Output of a DFT surrogate for real and hypothetical materials.

| crystal | symmetry | theory | bulk modulus B [GPa] |
|---|---|---|---|
| NaGa3C4 | No. 166 | ML-DFT-r2SCAN | 103 |
| BaCu2Ga | No. 166 | ML-r²SCAN+rVV10 | 58 |
| GeNb2Te4 | No. 2 | ML-r²SCAN+rVV10 | 38.9 |
| Hg2Fe3N3 | No. 8 | ML-DFT-r2SCAN | 74 |